Estimated by a model fitted to DFT

Compound	Space group	System	Method	Migration barrier [eV]
4H-SiC	P6_3mc	migration of the Hf interstitial, +2 charge state	estimated r²SCAN	2.42